Task: estimate the ML-r2SCAN+rVV10 result for TiO2(100) (rutile type) with a K(110) overlayer (remark: this method failed a lab check).
Answer: work of separation 0.9 J m-2

Task: estimate the ML-r²SCAN result for the lead vanadium niobium oxide Pb2VNbO6 in C2/m.
Answer: formation energy -2.2 eV atom⁻¹

Q: What does ML-r2SCAN+rVV10 give for amorphous Y75Ta25 oxide (remark: a learned potential made the glass)?
A: The dens. is 6.2 g/cc.

Q: What does ML-r²SCAN give for SrZn15Cu4ReSi25 in Imm2?
A: The shear modulus G is 52 GPa.